* Sr2Mg6P3NF4 in P1: ML-r²SCAN hole density-of-states effective mass 3.42 m_0
* trigonal ZnBr2 in P-3m1: ML-r²SCAN+rVV10 phonon free energy at 298 K -53 meV per atom
* fcc Cu(111)/orthorhombic TiSi(001): ML-r²SCAN+rVV10 work function difference (Cu minus TiSi) 0.93 eV
* monoclinic Ni6Ga5Zn5La4 in P2/m: ML-r²SCAN density 7.51 g cm⁻³
* LiBaPb11 in C2/m: ML-r²SCAN+rVV10 universal elastic anisotropy (AU) 2.53
* triclinic N12H24MgO2 in P-1: ML-r²SCAN+rVV10 universal elastic anisotropy (AU) 2.35
* AgRh4Se8 in F-43m: ML-r²SCAN reflectivity at 633 nm 40.4 %
* BaLaPSe4 in P21/m: ML-r²SCAN r2SCAN band gap without spin-orbit coupling 1.44 eV
* cubic PaBa2Ge in Fm-3m: ML-r²SCAN K 33 GPa
* MgCdCr4O8 in F-43m: ML-r²SCAN formation energy with SOC -2.37 eV atom⁻¹
* rhombohedral SnLi3F6 in R-3: ML-r²SCAN+rVV10 ZPVE 50.8 meV per atom
* rhombohedral Ti3La4O12 in R-3: ML-HSE06 αel 32.4 Å³ per formula unit